A fitted model's guesses for possibly hypothetical materials (not simulated directly).

We ran ML-DFT (r2SCAN) on BaLaSc2GaCu10 in #166 and found that its ε2^inter(3 eV) is 9.8.

We ran ML-DFT (r2SCAN) on Ti4ZnB6 in #65 and found that its ε2^inter(3 eV) is 14.9.

We ran ML-DFT (r2SCAN) on NbTe in #187 and found that its ε2^inter(3 eV) is 15.5.

When ErSc2V3Mo6 in #71 is calculated with ML-DFT (r2SCAN), the ε2^inter(3 eV) is 20.3.

When Y6CuSe5 in #12 is calculated with ML-DFT (r2SCAN), the ε2^inter(3 eV) is 3.81.

When La2NiSn2 in C2/m is calculated with ML-DFT (r2SCAN), the ε2^inter(3 eV) is 12.1.

When Hf2Ti35Mn7B7Au21 in #160 is calculated with ML-DFT (r2SCAN), the ε2^inter(3 eV) is 14.4.

When MnHfPt in #189 is calculated with ML-DFT (r2SCAN), the ε2^inter(3 eV) is 14.1.

We ran ML-DFT (r2SCAN) on BaTcPPt6 in #99 and found that its ε2^inter(3 eV) is 14.9.

We ran ML-DFT (r2SCAN) on La2Y4AlIn12Ag5 in #187 and found that its ε2^inter(3 eV) is 14.4.

When TlHf3S6 in #148 is calculated with ML-DFT (r2SCAN), the ε2^inter(3 eV) is 4.80.

We ran ML-DFT (r2SCAN) on La2Zn2Ga in Cmmm and found that its ε2^inter(3 eV) is 9.1.

We ran ML-DFT (r2SCAN) on SrRuIn in #12 and found that its ε2^inter(3 eV) is 10.5.

We ran ML-DFT (r2SCAN) on HfZrSe2Ge4 in P4mm and found that its ε2^inter(3 eV) is 17.7.

We ran ML-DFT (r2SCAN) on Nb2Hf3Si in #166 and found that its ε2^inter(3 eV) is 16.5.

We ran ML-DFT (r2SCAN) on Ir2ZrPt4Ga3 in P-4m2 and found that its ε2^inter(3 eV) is 18.5.

When Ni6VRu5 in #71 is calculated with ML-DFT (r2SCAN), the ε2^inter(3 eV) is 19.4.

When Sc6NbSb2C3Se in #160 is calculated with ML-DFT (r2SCAN), the ε2^inter(3 eV) is 10.2.

When Ba2NaSr2Ni2Pd in #160 is calculated with ML-r2SCAN+rVV10, the ε2^inter(3 eV) is 6.49.

When Ba2PdGa in #160 is calculated with ML-r2SCAN+rVV10, the ε2^inter(3 eV) is 3.57.

We ran ML-DFT (r2SCAN) on HfS in #187 and found that its ε2^inter(3 eV) is 13.2.

We ran ML-DFT (r2SCAN) on Zr8SnSi7 in #2 and found that its ε2^inter(3 eV) is 13.6.

We ran ML-DFT (r2SCAN) on Ru3PdZn4 in #123 and found that its ε2^inter(3 eV) is 13.3.

When Y4Ti2Al3Sn6Rh3 in #160 is calculated with ML-DFT (r2SCAN), the ε2^inter(3 eV) is 15.7.

We ran ML-DFT (r2SCAN) on La2Mg4PdCu in #38 and found that its ε2^inter(3 eV) is 7.34.

When CaMgNi2Ge2 in #164 is calculated with ML-DFT (r2SCAN), the ε2^inter(3 eV) is 7.28.

We ran ML-DFT (r2SCAN) on Y3Te2S2 in C2/m and found that its ε2^inter(3 eV) is 4.56.

We ran ML-DFT (r2SCAN) on Y2Hg5In12 in R-3m and found that its ε2^inter(3 eV) is 11.1.

When Nd4Ni4In in #71 is calculated with ML-DFT (r2SCAN), the ε2^inter(3 eV) is 12.8.

When CaLa2Zn6 in #191 is calculated with ML-DFT (r2SCAN), the ε2^inter(3 eV) is 5.56.

When Pd8Ge2Sb in C2/m is calculated with ML-DFT (r2SCAN), the ε2^inter(3 eV) is 10.5.

We ran ML-DFT (r2SCAN) on Ga5ZrSi6 in Cmmm and found that its ε2^inter(3 eV) is 21.9.